Surrogate-model predictions

ML-predicted HSE06 gives a complex of Ca at a Si site and Zr substituting for Si in beta-Si3N4 (P63/m) a pair binding energy for a Fermi level at the valence band's top of 0.44 eV. ML-HSE06 gives the nearest-neighbour configuration of the Si_C substitutional defect and the Fe_i defect in 4H-SiC (P63mc) a pair binding energy for a Fermi level at mid-gap of 0.55 eV. ML-HSE06 gives the nearest-neighbour configuration of one Ga atom in place of a host Hf atom and As at a site normally held by O in Hf0.5Zr0.5O2 in hafnia's polar orthorhombic form, with Hf and Zr in alternate (001) planes a binding energy (positive if they attract) (As_O(-1) + Ga_Hf(-1) → As_O–Ga_Hf(-2)) of 0.68 eV. ML-HSE06 predicts that the Be_Si-Be_i complex in α-quartz SiO2 has an association energy for Be_Si(-2) + Be_i(+1) → Be_Si–Be_i(-1) of 3.37 eV. surrogate HSE06 predicts that a vacancy on the Al sublattice with interstitial Fe as its nearest neighbour in wurtzite AlN has a charge-neutral pair binding energy of 5.56 eV. ML-predicted HSE06 gives carbon at a hafnium site next to interstitial fluorine in monoclinic HfO2 (P21/c) a charge-conserving binding energy for C_Hf(-2) + F_i(-1) → C_Hf–F_i(-3) of 0.51 eV. estimated HSE06 gives the Fe_i-Mn_i complex in silicon an energy gain upon Fe_i(0) + Mn_i(+1) → Fe_i–Mn_i(+1) of 0.63 eV. surrogate HSE06 predicts that the Mn interstitial with S at a site normally held by O as its nearest neighbour in bixbyite In2O3 has a binding energy (positive if they attract) (S_O(0) + Mn_i(+1) → S_O–Mn_i(+1)) of 0.26 eV. ML-HSE06 predicts that Fe at an Al site next to Ga replacing an Al atom in α-Al2O3 has a binding energy (positive if they attract) (Fe_Al(-1) + Ga_Al(0) → Fe_Al–Ga_Al(-1)) of 0.02 eV. ML-estimated HSE06 predicts that the Ta_Ge-Na_i complex in α-quartz GeO2 (P3121) has a binding energy (positive if they attract) (Ta_Ge(+1) + Na_i(+1) → Ta_Ge–Na_i(+2)) of -0.54 eV. surrogate HSE06 predicts that interstitial Na paired with P substituting for C at nearest-neighbour distance in C (Fd-3m) has a defect-pair binding energy for P_C(0) + Na_i(+1) → P_C–Na_i(+1) of 0.2 eV. surrogate HSE06 gives a single Na atom replacing B adjacent to W at a site normally held by B in zinc-blende BAs a complex binding energy, Na_B(-1) + W_B(+1) → Na_B–W_B(0) of 1.48 eV. ML-predicted HSE06 predicts that the nearest-neighbour configuration of a single O interstitial and the Hf_Ga substitutional defect in alpha-GaN has an association energy for Hf_Ga(+1) + O_i(-2) → Hf_Ga–O_i(-1) of 1.67 eV. surrogate HSE06 gives Be at a Si site paired with a H atom at an interstitial site in SiGe, ordered as zinc blende (the real alloy is random) a neutral binding energy of 2.04 eV. ML-estimated HSE06 predicts that a single As atom replacing B next to the B-on-N substitution in h-BN has an equilibrium binding energy at the valence band's top of 1.72 eV. ML-HSE06 predicts that a complex of substitutional P on the O sublattice and Ta at a Sn site in litharge-type SnO has a pair binding energy at total charge 0 of 0.46 eV.